ZnTe/InP0.875Sb0.125 on InAs0.4375Sb0.5625(001) by ML-HSE06+SOC (remark: this method failed a lab check) => hole barrier from the first layer into the second -0.09 eV